{"formula": "melt-quenched amorphous Y₁₈Sb₄₈Se₃₄", "xc": "ML-r²SCAN with HSE06's shift", "remark": "a learned potential made the glass; this method failed a lab check", "estimated Tauc gap [eV]": 0.84}
{"formula": "hexagonal NiAs(10-10)/rhombohedral SrZrN₂(10-14) interface", "xc": "ML-r²SCAN+rVV10", "remark": "this method failed a lab check", "work of separation [J/m²]": 1.09}
{"formula": "PbZrO₃/Pb₀.₅Sr₀.₅ZrO₃ heterojunction, coherently strained to (001)-oriented K₀.₅Na₀.₅NbO₃", "xc": "an ML model of a dielectric-dependent hybrid with spin–orbit coupling", "remark": "this method failed a lab check", "electron barrier from the first layer into the second [eV]": 1.02}
{"formula": "Sn₂K₂S₅", "sg": "C2/c", "xc": "ML-r²SCAN+rVV10", "energy of formation [eV per atom]": -0.93}
{"formula": "AuRh₂Yb", "sg": "P4/mmm", "xc": "ML-r2SCAN meta-GGA", "energy of formation [eV per atom]": -0.46}
{"formula": "Li4ZnCoNi2O8", "sg": "C2/c", "case": "Co and Li on each other's sites, charge: 0", "xc": "ML-r²SCAN+U", "energy to exchange two nearby atoms [eV]": 0.99}
{"formula": "Li₃Rb₂KS₃", "sg": "P-4m2", "xc": "ML-HSE06 hybrid DFT", "estimated band gap [eV]": 3.75}
{"formula": "melt-quenched amorphous Si₆Te₇₈Se₁₆", "xc": "ML-r²SCAN+rVV10", "remark": "a learned potential made the glass", "density [g/cm³]": 5.32}